Estimated by a model fitted to DFT

Compound	Space group	Case	Theory	Remark	Result
zinc-blende GaAs	-	Cu on Ga's site next to Li on Ga's site	estimated HSE06	shallow levels aren't counted	-3/-4 level, VBM-referenced 1.3 eV
4H-SiC	-	Be at a Si site next to Ga substituting for C	surrogate HSE06	-	binding energy (positive if they attract) (Be_Si(-2) + Ga_C(0) → Be_Si–Ga_C(-2)) 1.15 eV
ferroelectric orthorhombic HfO2	-	nearest-neighbor pair of substitutional silicon on the hafnium sublattice and iodine substituting for oxygen	ML-HSE06	-	equilibrium binding energy at the host's own trapped hole's level 1.66 eV
wurtzite ZnO	P63mc	interstitial Fe next to interstitial Ni	ML-predicted HSE06	shallow levels aren't counted	ε(+3/+2) above the valence band maximum 0.63 eV
α-quartz SiO2	-	Br_O substitutional defect in the first coordination shell of the Ba_Si substitutional defect	ML-estimated HSE06	-	binding energy (positive if they attract) (Ba_Si(-1) + Br_O(+1) → Ba_Si–Br_O(0)) 3.13 eV
zinc-blende AlAs	-	P atom at an interstitial site in charge state +1	ML-estimated r2SCAN	-	migration barrier 0.86 eV
InGaZnO4	P2/m	Se_O-Zr_Zn pair, an ordered alloy	ML-estimated HSE06	-	association energy for Se_O(+2) + Zr_Zn(+2) → Se_O–Zr_Zn(+4) -1.07 eV
MgO	Fm-3m	nearest-neighbour pair of Na substituting for Mg and Fe at an interstitial site	ML-predicted HSE06	-	neutral complex dissociation energy 5.25 eV
wurtzite GaN	P63mc	complex of the Mo-on-Ga substitution and an interstitial H atom at nearest-neighbour separation	surrogate HSE06	shallow levels aren't counted	thermodynamic +3/+2 level above the valence band 0.83 eV
β-Si3N4	-	complex of substitutional calcium on the silicon sublattice and the silicon vacancy	ML-HSE06	shallow levels aren't counted	position of the -5/-6 level above the VBM 4.21 eV
quartz-type GeO2	-	complex of substitutional Fe on the Ge sublattice and the O vacancy	ML-predicted HSE06	-	equilibrium binding energy at the host's own trapped hole's level -0.34 eV
bulk 2H-MoS2	-	one Na atom in place of a host Mo atom immediately neighbouring Be on the Mo sublattice	estimated HSE06	shallow levels aren't counted	transition level for -1/-2 relative to the VBM 0.77 eV